Estimates, from a fitted model

# ML-estimated atomic volume [Å³]; ML-estimated energy of formation [eV/at.]
UK₃Sb₄O₁₄ = 15.72 -2.1
Rb2UCl4O2 = 26.9 -2.4
ULi₄Si₃O₁₁ = 11.70 -3.0
Fe₂PuGdClO₆ = 14.04 -2.7
Po₀.₉₆Zn₀.₀₄ = 36.8 0.01
U₂Li₂SiCl₂O₈ = 15.88 -2.9
ThTi12 = 18.67 -0.02
Th₂P₂PtCl₂F₁₀ = 18.55 -3.0